Na2TiCuBiW3O14 [C2/c] / ML-r²SCAN+SOC / valence spin splitting: 0.00 meV